Surrogate-model predictions

| Compound | Functional | Remark | W_sep [J m⁻²] |
|---|---|---|---|
| DyCl₃(010) covered by YGe(111) | ML-estimated r²SCAN+rVV10 | this method failed a lab check: work of separation | 0.76 |
| K₂PdCl₆(110) covered by Mo₅Si₃(110) | ML-estimated r²SCAN+rVV10 | this method failed a lab check: work of separation | 2.2 |